{"compound": "SnTe homobilayer", "method": "ML-r²SCAN+rVV10", "remark": "this method failed a lab check", "W_sep [J m⁻²]": 0.387}
{"compound": "Si4O8Se", "space_group": "P1", "system": "Se and Si on each other's sites, charge: 0", "method": "ML-r2SCAN", "close anti-site pair energy [eV]": 5.76}